These calculated values have been blurred a little, so none is exact.

The approximate r2SCAN meta-GGA functional places the migration barrier along [1 0 0] for C migration by the interstitial mechanism in HfZrO4 (Pc, ordered ferroelectric, charge +4) at 1.35 eV.
Turning to a vacant zinc site neighboring a vacant sulfur site (VZn–VS) in zinc blende ZnS, the approximate HSE06 hybrid DFT (2-/0) thermodynamic transition level above the valence band edge amounts to 2.99 eV.
This section concerns Mo0.25W0.75Te2 on HfSe2 (remark: unreliable, as it has next to no gap), whose conduction band offset ΔEc (positive if lower in HfSe2) in approximate r2SCAN+rVV10 with HSE06 band edges is 1.10 eV.
The approximate r2SCAN meta-GGA functional places the lowest energy found at a separation of 3.35 Å relative to the nearest-neighbor pair (charge state +1) for a vacant oxygen site neighboring an aluminum-for-germanium substitution (VO–AlGe) in argutite (germania) at about 0.20 eV.
Next is a vacant oxygen site neighboring a chlorine-for-oxygen substitution (VO–ClO) in alpha-aluminum oxide (R-3c), where approximate HSE06 hybrid DFT puts the (2+/3+) thermodynamic transition level above the valence band edge at 3.82 eV.
According to approximate r2SCAN meta-GGA, the lowest energy found at a separation of 4.7 Å relative to the nearest-neighbor pair (charge state +1) for In on Ga's site next to Te on As's site in zinc-blende GaAs (F-43m) equals about -0.15 eV.
With approximate r2SCAN meta-GGA, the (-/0) thermodynamic transition level above the valence band edge for Re on W's site next to a vacancy of S in 2H-WS2 (P63/mmc) is 0.5 eV.
At the approximate r2SCAN meta-GGA level, the binding energy Eb for Si_Sb⁻ + Va_Sb⁺ ⇌ (Si_Sb-Va_Sb)⁰ (positive means attraction) for Si on Sb's site next to a vacancy of Sb in zinc-blende GaSb (F-43m) (remark: Si_Sb–v_Sb can rearrange into a lower defect; v_Sb can rearrange into a lower defect) is about 0.27 eV.
Approximate HSE06 hybrid DFT | a tungsten-for-indium substitution neighboring a tin-for-indium substitution (WIn–SnIn) in IGZO (P2/m, modeled as an ordered alloy) | binding energy Eb for neutral pair from neutral constituents (positive means attraction) | 0.00 eV
Checked the approximate HSE06 hybrid DFT binding energy Eb for neutral pair from neutral constituents (positive means attraction) for hydrogen in an interstitial position neighboring a titanium-for-hafnium substitution (H_i–Ti_Hf) in zircon-type hafnium orthosilicate and got about 3.01 eV.
Density functional theory with approximate r2SCAN (VASP, relaxed, cells: 2) puts the segregation energy E_seg from the bulk for interstitial P in the amorphous film of an a-Ti0.50(Si,Ge)0.50/Si0.5Ge0.5 contact (site 1, 1 Ti, 2 Ge and 4 Si neighbors, sample 14) at about 0.9 eV.
Entry for interfacial Mg occupying Al or Ga lattice sites in the AlN/GaN(0001) heterostructure (at a coverage of 2.85 × 10¹⁴ atoms cm⁻²): approximate r2SCAN meta-GGA dopant energy at the interface relative to that in bulk GaN = about -0.1 eV.
The approximate r2SCAN meta-GGA number for the (3+/4+) thermodynamic transition level above the valence band edge of a vacant carbon site neighboring an oxygen-for-carbon substitution (VC–OC) in zinc blende silicon carbide is about 0.02 eV.
For amorphous SiO2 with an Al3Nb overlayer (remark: a learned potential made the glass), approximate r2SCAN meta-GGA gives the rigid work of separation as 0.32 J/m2.
When P-1 HfZrO4(001) [baddeleyite (001)] on I-42m Cu2ZnGeS4(001) is treated with approximate r2SCAN+rVV10 with HSE06 band edges, the conduction band offset ΔEc (positive if lower in Cu2ZnGeS4) is -0.02 eV.
Result for a sulfur-for-phosphorus substitution neighboring a nitrogen-for-phosphorus substitution (SP–NP) in zinc blende gallium(III) phosphide (F-43m) (remark: the host may rearrange around N_P–S_P(-1)), approximate HSE06 hybrid DFT level, metastable (-/0) thermodynamic transition level above the valence band edge: 1.74 eV.
Evaluating the binding energy Eb for neutral pair from neutral constituents (positive means attraction) for Ge on Al's site next to Zn on Al's site in wurtzite AlN (P63mc) with approximate HSE06 hybrid DFT gives about 4.55 eV.
